## Ni2In3 on c-BN(110)
ML-DFT (r2SCAN) results
interfacial energy: 3.8 J/m²

## HfRh on In2AsP(110)
ML-DFT (r2SCAN) results
interfacial energy: 0.2 J/m²

## Si(100) contacted by La₃S₄
ML-DFT (r2SCAN) results
interfacial energy: 1.0 J/m²

## 6H-SiC(000-1) contacted by ScIn₃
ML-DFT (r2SCAN) results
interfacial energy: 1.3 J/m²